Estimated by a model fitted to DFT

compound	functional	remark	result
film of hexagonal BaAgSb(10-12) on orthorhombic BaCu<sub>2</sub>Se<sub>2</sub>(001)	ML-r2SCAN+rVV10	-	ideal work of separation (W<sub>sep</sub>) 1.35 J/m²
film of rhombohedral Ni<sub>3</sub>Se<sub>2</sub>(10-11) on cubic LaPb<sub>3</sub>(110)	ML-r2SCAN+rVV10	-	ideal work of separation (W<sub>sep</sub>) 1.3 J/m²
Pt3Sn(111) on Nb2C(01−11) (anti-CdI2 structure)	ML-r2SCAN+rVV10	this method has passed no lab check, and failed one on pairs that react	separation work 3.46 J/m²
film of cubic V(111) on cubic Au(111)	ML-r2SCAN+rVV10	-	ideal work of separation (W<sub>sep</sub>) 3.62 J/m²
film of hexagonal YSi<sub>2</sub>(10-11) on cubic ZrIr<sub>3</sub>(111)	ML-r2SCAN+rVV10	-	ideal work of separation (W<sub>sep</sub>) 3.73 J/m²
film of tetragonal InGaP<sub>2</sub>(100) [zincblende (110)] on SiO<sub>2</sub>(100) [I-42d]	ML-r2SCAN+rVV10	-	ideal work of separation (W<sub>sep</sub>) 1.42 J/m²
film of cubic MgSe(100) on tetragonal Cu<sub>2</sub>CdGeTe<sub>4</sub>(001)	ML-r2SCAN+rVV10	-	ideal work of separation (W<sub>sep</sub>) 0.38 J/m²
film of tetragonal Mo<sub>5</sub>Ge<sub>3</sub>(110) on rhombohedral Al<sub>2</sub>O<sub>3</sub>(01-12)	ML-r2SCAN+rVV10	this method failed a lab check: work of separation	ideal work of separation (W<sub>sep</sub>) 1.32 J/m²
film of tetragonal HfH<sub>2</sub>(112) on cubic Li(111)	ML-r2SCAN+rVV10	-	ideal work of separation (W<sub>sep</sub>) 1.56 J/m²
film of W(100) [Im-3m] on rhombohedral Y<sub>2</sub>C(0001)	ML-r2SCAN+rVV10	-	ideal work of separation (W<sub>sep</sub>) 2.91 J/m²
film of cubic Cu(111) on cubic HfN(100)	ML-r2SCAN+rVV10	-	ideal work of separation (W<sub>sep</sub>) 2.55 J/m²
Al(111) in contact with Ga<sub>2</sub>O<sub>3</sub>(0001) (corundum type)	ML-r2SCAN+rVV10	this method failed a lab check: a work of adhesion's change between two substrates	separation work 1.69 J/m²
film of cubic ThP(100) on tetragonal Ti<sub>5</sub>Si<sub>4</sub>(001)	ML-r2SCAN+rVV10	-	ideal work of separation (W<sub>sep</sub>) 2.01 J/m²
film of cubic Au(110) on cubic AuZn(110)	ML-r2SCAN+rVV10	-	ideal work of separation (W<sub>sep</sub>) 2.37 J/m²
Al(001) on TiO2(100) (rutile structure)	ML-r2SCAN+rVV10	this method failed a lab check: a work of adhesion's change between two substrates	separation work 1.19 J/m²
P4/mbm Hf3Ge2(100) on Pm-3m RbAu(100)	ML-r2SCAN+rVV10	this method failed a lab check: work of separation	ideal work of separation (W<sub>sep</sub>) 1.51 J/m²
P63/mmc Mg(10-10) on I-42d AgGaS2(101)	ML-r2SCAN+rVV10	this method failed a lab check: work of separation	ideal work of separation (W<sub>sep</sub>) 1.41 J/m²
film of cubic Pt(110) on rhombohedral NiS(02-21)	ML-r2SCAN+rVV10	-	ideal work of separation (W<sub>sep</sub>) 2.68 J/m²
film of rhombohedral HgIn(01-12) on tetragonal BaTiO<sub>3</sub>(210)	ML-r2SCAN+rVV10	this method failed a lab check: work of separation	ideal work of separation (W<sub>sep</sub>) 0.91 J/m²
film of hexagonal Co(0001) on cubic InTe(111)	ML-r2SCAN+rVV10	-	ideal work of separation (W<sub>sep</sub>) 1.71 J/m²
film of hexagonal Ti<sub>3</sub>Al(0001) on rhombohedral MgPSe<sub>3</sub>(0001)	ML-r2SCAN+rVV10	this method failed a lab check: work of separation	ideal work of separation (W<sub>sep</sub>) 2.27 J/m²
P42/mnm MoO2(001) on I-4 Zr3Te(100)	ML-r2SCAN+rVV10	-	ideal work of separation (W<sub>sep</sub>) 2.93 J/m²
P21/c La2SiO5(100) on Fm-3m RbI(110)	ML-r2SCAN+rVV10	-	ideal work of separation (W<sub>sep</sub>) 0.48 J/m²
film of cubic ThO<sub>2</sub>(110) on orthorhombic LaGaO<sub>3</sub>(100)	ML-r2SCAN+rVV10	-	ideal work of separation (W<sub>sep</sub>) 1.46 J/m²
film of cubic Au(110) on tetragonal Nb<sub>5</sub>Te<sub>4</sub>(100)	ML-r2SCAN+rVV10	-	ideal work of separation (W<sub>sep</sub>) 1.15 J/m²
film of SiO<sub>2</sub>(110) [I-42d] on cubic PbF<sub>2</sub>(111)	ML-r2SCAN+rVV10	-	ideal work of separation (W<sub>sep</sub>) 1.96 J/m²
film of cubic SrN<sub>2</sub>O<sub>6</sub>(110) on orthorhombic CaTiO<sub>3</sub>(100)	ML-r2SCAN+rVV10	-	ideal work of separation (W<sub>sep</sub>) 0.63 J/m²
film of tetragonal ZnGeAs<sub>2</sub>(101) on tetragonal MnO<sub>2</sub>(110)	ML-r2SCAN+rVV10	-	ideal work of separation (W<sub>sep</sub>) 1.15 J/m²
film of orthorhombic PtSi(101) on orthorhombic Pd<sub>3</sub>S(001)	ML-r2SCAN+rVV10	-	ideal work of separation (W<sub>sep</sub>) 2.87 J/m²
film of cubic ZrB<sub>12</sub>(100) on rhombohedral NaRhO<sub>2</sub>(0001)	ML-r2SCAN+rVV10	this method failed a lab check: work of separation	ideal work of separation (W<sub>sep</sub>) 1.13 J/m²
Pm-3m TbHg(110) on Pnma Rb2ZnCl4(010)	ML-r2SCAN+rVV10	this method failed a lab check: work of separation	ideal work of separation (W<sub>sep</sub>) 0.69 J/m²
film of trigonal Er<sub>2</sub>O<sub>2</sub>Se(01-11) on tetragonal CaMoO<sub>4</sub>(001)	ML-r2SCAN+rVV10	-	ideal work of separation (W<sub>sep</sub>) 0.73 J/m²